Machine-learning estimates, not calculations

1. 4H-SiC (P63mc), interstitial F next to a Li_i interstitial: ML-estimated HSE06 binding energy (positive if they attract) (Fermi level at the conduction band's bottom) 1.02 eV